Estimates, from a fitted model

For each compound: ML-estimated thermal conductivity [W m⁻¹ K⁻¹]; ML-estimated melting temperature T_m [K]; ML-estimated Debye temperature [K]
SrMnTi₂O₆ (space group R-3, rhombohedral) is 2.52 1817 532
MgBe₂Sb₂ is 5.8 1304 318
Y₀.₉₉La₀.₀₁O₀.₉₆ is 31.4 2697 458
LiY₀.₉₆Er₀.₀₄F₄ is 5.2 1096 425
BeBi is 28.4 889 217
Ba₀.₉₇Ca₀.₀₃Se is 3.58 2052 206
PdGeSe₃ is 4.53 970 177
MnAs₃ is 4.17 1047 318
Na₂Cr₄CuTe₈ is 1.09 1128 182
GeP7Au3 is 3.87 1106 311
La₂ScSbO₇ is 2.02 2260 481
SbN (antimony nitride) (space group R3m, rhombohedral) is 10.8 1053 300
Sr5Al2As6 is 1.29 1617 264
Be₀.₉Mn₀.₁P₂ (space group C2/c, monoclinic) is 12.7 1403 614
Fe₄Ge₃O₁₂ is 6.8 1553 561
Ga₄Te₃ (space group Pnnm, orthorhombic) is 1.65 865 218
BeAl₁.₉₉Cr₀.₀₁O₄ (space group Pnma, orthorhombic) is 30.3 2211 1058
MgO₀.₉₉Sb₀.₀₁ is 33.7 2918 926
CdTeO2 is 2.37 1121 237
SPt₂O₆ (space group P4₂/mnm, tetragonal) is 9.7 1099 320
Sm₂Te₂O is 1.49 1794 206
RbLaTe4 is 0.92 1240 167
Si₃Au₄O₁₂ is 7.6 1080 272
OCl2 is 2.39 228 158